Rough figures, taken from calculations and perturbed at random

approximate HSE06 hybrid DFT predicts that the lanthanum–silicon complex (LaHf–SiHf) in hafnium oxide in Pca21 (remark: the host may rearrange around La_Hf–Si_Hf(+1)) has a binding energy (positive if they attract) (La_Hf(0) + Si_Hf(+1) → La_Hf–Si_Hf(+1)) of 0.9 eV.
approximate HSE06 hybrid DFT predicts that Be on Al's site next to Li on Al's site in wurtzite AlN in P63mc has a transition level below conduction band (+1/0) of 5.32 eV.